Machine-learning estimates for possibly hypothetical materials (not simulated directly)

[ML-r²SCAN] tetragonal Co3Ti5NaSb2Se10 (#119): K = 53 GPa
[ML-r²SCAN] Ca3O2(PO4) (P213): K = 81 GPa
[ML-r²SCAN] rhombohedral AlGaAg2Y4 (#166): K = 70 GPa
[ML-r²SCAN] orthorhombic GaLu2SbO7 (#74): K = 198 GPa
[ML-r²SCAN] cubic In3AgCu2K2Ca (#225): K = 35 GPa
[ML-r²SCAN] cubic Ga11Ni (#215): K = 73 GPa
[ML-r2SCAN+rVV10] trigonal Cd2Zr5Sb4O2 (#143): K = 84 GPa
[ML-r²SCAN] monoclinic Co3MnTiSb3 (#3): K = 111 GPa
[ML-r2SCAN+U] rhombohedral MnCuF6 (#148): K = 34 GPa
[ML-r²SCAN] trigonal Zn3Ag9Ba (#164): K = 74 GPa
[ML-r²SCAN] orthorhombic GdYO3 (#74): K = 140 GPa
[ML-r²SCAN] monoclinic Sn6Ni6V5 (#8): K = 122 GPa
[ML-r²SCAN] NbNiGeZn (P-3): K = 162 GPa
[ML-r2SCAN+rVV10] trigonal C8H6O5Mo (#156): K = 14 GPa
[ML-r²SCAN] orthorhombic PdInNb3 (#63): K = 166 GPa
[ML-r²SCAN] tetragonal Pt4Bi3Sn7Zn4Sr8 (#123): K = 50 GPa